ErScBRu$_{3}$ [R3m, No. 160]; ML-r²SCAN; mean acoustic wave velocity 2.66 km s⁻¹
AgCd$_{2}$GaO$_{4}$ [I$\bar{4}$2m, No. 121]; ML-r²SCAN; mean acoustic wave velocity 1.81 km s⁻¹
Au$_{3}$AsNi$_{4}$ [Cmmm, No. 65]; ML-r²SCAN; mean acoustic wave velocity 1.76 km s⁻¹
KRhO$_{2}$ [R$\bar{3}$m, No. 166]; ML-r²SCAN; mean acoustic wave velocity 3.84 km s⁻¹
Bi2MgS3 [P-3m1]; ML-r²SCAN; mean acoustic wave velocity 2.20 km s⁻¹
Mg$_{3}$TcN$_{4}$ [P2/c, No. 13]; ML-r²SCAN; mean acoustic wave velocity 5.39 km s⁻¹
Mg2Al3GaGe2As8 [I41/amd]; ML-r²SCAN+rVV10; mean acoustic wave velocity 3.15 km s⁻¹
ScTc9Sn3Bi2Au [P-6m2]; ML-r²SCAN; mean acoustic wave velocity 2.37 km s⁻¹
Al$_{10}$Cu$_{2}$Te$_{17}$S$_{2}$ [R3, No. 146]; ML-r²SCAN+rVV10; mean acoustic wave velocity 2.01 km s⁻¹
Zr3Rh2FeO9 [P-3m1]; ML-r²SCAN; mean acoustic wave velocity 3.64 km s⁻¹
NbY$_{2}$ [Fd$\bar{3}$m, No. 227]; ML-r²SCAN; mean acoustic wave velocity 2.46 km s⁻¹
KHf$_{2}$Se$_{2}$S$_{2}$ [Imm2, No. 44]; ML-r²SCAN; mean acoustic wave velocity 2.29 km s⁻¹
ZnAuSi$_{2}$ [P2/m, No. 10]; ML-r²SCAN; mean acoustic wave velocity 2.54 km s⁻¹
Rb$_{2}$S$_{2}$ [P$\bar{6}$2m, No. 189]; ML-r²SCAN+rVV10; mean acoustic wave velocity 1.91 km s⁻¹
Li$_{2}$CuSb$_{3}$Te$_{4}$S$_{2}$ [P2$_{1}$2$_{1}$2$_{1}$, No. 19]; ML-r²SCAN+rVV10; mean acoustic wave velocity 1.88 km s⁻¹
Zr$_{6}$Cu$_{16}$Si$_{7}$ [Fm$\bar{3}$m, No. 225]; ML-r²SCAN; mean acoustic wave velocity 3.86 km s⁻¹
Cr$_{2}$CoGe$_{3}$S$_{10}$ [C2/c, No. 15]; ML-r²SCAN; mean acoustic wave velocity 2.97 km s⁻¹
Y$_{5}$TaTi$_{12}$NbCo$_{5}$ [R3m, No. 160]; ML-r²SCAN; mean acoustic wave velocity 2.82 km s⁻¹
Ce$_{5}$MnCr$_{2}$TeS$_{13}$ [R3, No. 146]; ML-r²SCAN; mean acoustic wave velocity 2.71 km s⁻¹
Ca$_{4}$SnP [P4/mmm, No. 123]; ML-r²SCAN; mean acoustic wave velocity 3.28 km s⁻¹
Mg$_{4}$AuSn$_{3}$ [Pmm2, No. 25]; ML-r²SCAN; mean acoustic wave velocity 1.63 km s⁻¹
ScCo$_{2}$Pt [Pm, No. 6]; ML-r²SCAN; mean acoustic wave velocity 2.66 km s⁻¹
ZrZn4In2SnAu8 [P1]; ML-r²SCAN; mean acoustic wave velocity 1.50 km s⁻¹
TaV$_{2}$NiN [P4/mmm, No. 123]; ML-r²SCAN; mean acoustic wave velocity 4.01 km s⁻¹